Estimates, from a fitted model

# ML-estimated band gap energy [eV]; ML-estimated heat of formation [eV/atom]
K₄In₄Si₁₈.₉₆Ge₀.₀₄ 1.04 -0.07
MgCu₃(SCl₂)₂ 2.39 -0.96
Al₂EuGe₄Ir₄ 0.36 -0.69
Ga₇Sb₃As₄ 0.78 -0.31
CaAu₂F₈ 3.46 -1.95
Xe0.9Dy0.1 6.33 -0.45
Cd2YGaTe5 1.15 -0.78
Se₀.₀₅As₀.₉₅S 2.26 -0.17
Co0.96Zn0.04V2O4 1.37 -2.26
Cd₄Ge₀.₉Si₀.₁S₆Co₀.₀₀₅ 2.54 -0.69
Ba₀.₆₄Sr₂.₃₆CdIrO₆ 0.87 -2.26
Cu₃MoO₆ (Pa3̄) 2.11 -1.26
SnCo₂Se₅ 0.64 -0.41
Rb₀.₈K₀.₂HgSbSe₃ 1.70 -0.57
MgNbNO₂ 2.71 -2.35
Ag₂HgI₂Se 2.08 -0.29
TeBr₂ 1.91 -0.32
CoSbSeO 1.08 -0.76
Na₂Fe₃CuSe₆ 0.58 -0.60
Zn₂SiSe₄ 2.96 -0.76
CdSi₀.₉Sn₀.₁P₂ 2.14 -0.27
Ho₂S₂.₇₃O₀.₂₇ 2.70 -2.52
AgP₂S₆Tl 2.31 -0.35
RbSc₂AgSe₄ 1.43 -1.52
Cd₀.₀₉Zn₀.₉₁Te 2.20 -0.59
ScSBr 3.07 -2.12
BaLaCu₀.₄Ag₀.₆Te₃ (Pnma) 1.48 -1.47
La₂GeI₁.₉Br₀.₁ 0.48 -1.46
Sb₀.₅₄As₀.₄₆Al₀.₉Ga₀.₁ 1.55 -0.39
Cs₂Mg₃S₄ 4.36 -1.66
CsNaGe₂O₅ 4.85 -2.04
TlFeCo3NO4 1.49 -0.97